Calculated results with some random noise added

| Compound | Symmetry | System | Method | Binding energy (positive if they attract) (F_O(+1) + Sc_Hf(-1) → F_O–Sc_Hf(0)) [eV] |
|---|---|---|---|---|
| o-hafnia | Pca2<sub>1</sub> | Sc atom occupying a Hf lattice site next to a F atom occupying an O lattice site | approximate HSE06 | 0.29 |